According to ML-r²SCAN+rVV10, GeO$_{7}$P$_{2}$Si (No. 2) has a hole mass of 3.08 m_e. According to ML-r²SCAN+rVV10, AlAsSe3 (P-31m) has a hole mass of 0.66 m_e. According to ML-DFT (r2SCAN), O$_{19}$Pb$_{2}$Sc$_{2}$Zr$_{6}$ (No. 121) has a hole mass of 2.63 m_e. At the ML-DFT (r2SCAN) level, CaHfO$_{4}$Zn (No. 74) shows a hole mass of 2.19 m_e.